These calculated values have been blurred a little, so none is exact.

Checked the approximate dielectric-dependent hybrid with spin–orbit coupling conduction band lineup (second layer measured from the first layer) for the junction between Ba0.5Pb0.5Hf0.75Sn0.25O3 and YLuO3, pseudomorphic on Ba0.5Pb0.5Hf0.75Sn0.25O3(001) (remark: this method failed a lab check: barrier for electrons) and got about 1.97 eV.
Q: What is the approximate r²SCAN trap level Et − Ev (-2/-1) for a pair made of La replacing Zr and N replacing O in zircon-type ZrSiO4? A: 1.5 eV.
Approximate r²SCAN | H_i at the Si0.5Ge0.5/Si(001) heterointerface (1.69×10¹⁴ cm⁻²) (remark: the alloy is an ordered stand-in) | E(impurity in Si0.5Ge0.5) − E(impurity in Si) | 0.25 eV
In the approximate r²SCAN description of a pair made of antisite N on the B sublattice and O replacing N in h-BN, the pairing energy ((N_B–O_N)^{•} formed from N_B^{×} + O_N^{•}, positive if bound) is about 1.36 eV.
